# Output of a DFT surrogate for real and hypothetical materials

Calculations on La3PdAu (Cmcm) with ML-DFT-r2SCAN yield a lowest plasmon of 10.8 eV.
With ML-DFT-r2SCAN, we obtain for Mo8Sc3Mg4YN16 (P-4m2) a lowest plasmon of 14.4 eV.
Calculations on In3ZnRh2Ca2 (Cm) with ML-DFT-r2SCAN yield a lowest plasmon of 12.1 eV.
Calculations on Pd2PtSn4 (C2/m) with ML-DFT-r2SCAN yield a lowest plasmon of 14.5 eV.
With ML-DFT-r2SCAN, we obtain for V3Zr12MgH2 (P21/c) a lowest plasmon of 16.0 eV.
With ML-DFT-r2SCAN, we obtain for CaPt2Ga2 (I4/mmm) a lowest plasmon of 13.0 eV.
With ML-DFT-r2SCAN, we obtain for Cu2PdTe4 (Imma) a lowest plasmon of 16.6 eV.
Calculations on ZnW7 (Cmme) with ML-DFT-r2SCAN yield a lowest plasmon of 20.4 eV.
Calculations on Ga5Ru6Sc (Cmmm) with ML-DFT-r2SCAN yield a lowest plasmon of 19.8 eV.
Calculations on IrNi9In3Cr2Ca9 (P4/mmm) with ML-DFT-r2SCAN yield a lowest plasmon of 11.3 eV.
With ML-DFT-r2SCAN, we obtain for Ca2Pt7AlP3 (I-4m2) a lowest plasmon of 16.5 eV.
Calculations on ScGeAl11 (C2/m) with ML-DFT-r2SCAN yield a lowest plasmon of 15.7 eV.
With ML-r2SCAN+rVV10, we obtain for Ir3Ag4Be (P4/mmm) a lowest plasmon of 16.5 eV.
Calculations on MgY3S2 (Cm) with ML-r2SCAN+rVV10 yield a lowest plasmon of 14.1 eV.
With ML-DFT-r2SCAN, we obtain for Tl3Ba (Pm-3m) a lowest plasmon of 9.4 eV.
Calculations on Sc3Ca2Sr (P4/mmm) with ML-DFT-r2SCAN yield a lowest plasmon of 9.8 eV.
Calculations on RhCo2Fe6La6 (C2/m) with ML-DFT-r2SCAN yield a lowest plasmon of 11.0 eV.
With ML-DFT-r2SCAN, we obtain for Ti4CoPd3 (P4/mmm) a lowest plasmon of 11.6 eV.
Calculations on Nb2Si3SnB3Pd (C2/m) with ML-DFT-r2SCAN yield a lowest plasmon of 19.8 eV.
Calculations on Al4CuLaGe2 (R-3m) with ML-DFT-r2SCAN yield a lowest plasmon of 14.7 eV.
With ML-r2SCAN+rVV10, we obtain for Er2BiAs (R-3m) a lowest plasmon of 15.8 eV.
Calculations on PtPdIr2Y4 (R3m) with ML-DFT-r2SCAN yield a lowest plasmon of 11.5 eV.
With ML-DFT-r2SCAN, we obtain for RhPdCu2 (Pmn21) a lowest plasmon of 11.7 eV.
Calculations on Sn2ZrY2Te8 (C2/m) with ML-DFT-r2SCAN yield a lowest plasmon of 15.3 eV.
Calculations on Sr2Zn5Si4Rh5 (R3) with ML-DFT-r2SCAN yield a lowest plasmon of 15.3 eV.
Calculations on AlCrIr2 (Immm) with ML-DFT-r2SCAN yield a lowest plasmon of 20.8 eV.
With ML-DFT-r2SCAN, we obtain for ordered TaW0.2Mo0.8 (P4/mmm) a lowest plasmon of 15.2 eV.
Calculations on Ti22N29 (C2/m) with ML-DFT-r2SCAN yield a lowest plasmon of 8.0 eV.
With ML-DFT-r2SCAN, we obtain for RhWP2 (P63/mmc) a lowest plasmon of 22.6 eV.
Calculations on Co4CuTi3 (R-3m) with ML-DFT-r2SCAN yield a lowest plasmon of 14.4 eV.
Calculations on Mg6Ta2Ga4Sb3Pd24 (P4/mmm) with ML-DFT-r2SCAN yield a lowest plasmon of 13.6 eV.
With ML-DFT-r2SCAN, we obtain for Ga2Zn3Ge3 (Cmcm) a lowest plasmon of 14.5 eV.